# Surrogate-model predictions for possibly hypothetical materials

Ti2CoGa3 (P63/mmc) was studied in ML-r²SCAN, where its interband part of Im ε(ω) at a photon energy of 0.5 eV equals 49.
Within ML-r²SCAN, MgSnTePt (P6/mmm, hexagonal) is found to have an interband part of Im ε(ω) at a photon energy of 0.5 eV of 12.6.
Rh3BAg (P1) was studied in ML-r²SCAN, where its interband part of Im ε(ω) at a photon energy of 0.5 eV equals 124.
Within ML-r²SCAN, Co₄Se₅Ge₄ (I4/m, tetragonal) is found to have an interband part of Im ε(ω) at a photon energy of 0.5 eV of 25.6.
Sn₆AsSe₃S₂ (C2/m, monoclinic) was studied in ML-r2SCAN+rVV10, where its interband part of Im ε(ω) at a photon energy of 0.5 eV equals 19.8.
Within ML-r²SCAN, CaSrAu₃ (Cmcm, orthorhombic) is found to have an interband part of Im ε(ω) at a photon energy of 0.5 eV of 38.8.
Co₂NiB (Pnma, orthorhombic) was studied in ML-r²SCAN, where its interband part of Im ε(ω) at a photon energy of 0.5 eV equals 100.
Within ML-r²SCAN, MoFeAl2 (P4/mmm) is found to have an interband part of Im ε(ω) at a photon energy of 0.5 eV of 56.